Estimates for ideal, clean interfaces

P4/mmm NbRu(101) on F-43m BN(110)
functional: ML-r2SCAN+rVV10
remark: this method failed a lab check: work of separation
W_sep: 2.77 J/m2

tetragonal AlInP2(100) [zincblende (110)] covered by hexagonal VB2(10-11)
functional: ML-r2SCAN+rVV10
remark: this method failed a lab check: work of separation
W_sep: 1.58 J/m2

Fm-3m GeTe(100) on C2/m BiS2(10-1)
functional: ML-r2SCAN+rVV10
W_sep: 0.71 J/m2

La(111) on CaCO3(10−14) (calcite structure)
functional: ML-r2SCAN+rVV10
remark: this method failed a lab check: a work of adhesion's change between two substrates
W_sep: 0.84 J/m2